# Output of a DFT surrogate for materials that may not exist

ordered Mg<sub>0.2</sub>Zn<sub>0.8</sub>S [P2<sub>1</sub>3] / ML-HSE06 hybrid DFT / predicted energy band gap 3.60 eV
SrAgP [Pnma] / ML-HSE06 hybrid DFT / predicted energy band gap 0.79 eV
KSrCdBr5 [P21/c] / ML-HSE06 hybrid DFT / predicted energy band gap 4.46 eV
Sr7U2Mn3Ir3O26 [P312] / ML-HSE06 hybrid DFT / predicted energy band gap 1.11 eV
Ga2BiP [I-42d] / ML-GW (G₀W₀@r2SCAN) / predicted energy band gap 0.64 eV
Pd<sub>4</sub>ZrHf<sub>2</sub>Sb<sub>4</sub> [Pm] / ML-HSE06 hybrid DFT / predicted energy band gap 0.00 eV
Na2TlFeO4 [P2/m] / ML-HSE06 hybrid DFT / predicted energy band gap 2.34 eV
Zn<sub>4</sub>PS<sub>2</sub>Cl [I-42m] / ML-HSE06 hybrid DFT / predicted energy band gap 2.89 eV